Machine-learning estimates, not calculations

Formula, Functional, Work of separation [J m-2]
C2/c Pd5B2(100) on Pm-3m ScPd3(111), estimated r2SCAN+rVV10, 3.31